1. Ag₂CsMnO₄ (I4̄2m, no. 121): ML-r2SCAN+U energy difference from the first conduction band to the next with the same spin 0.27 eV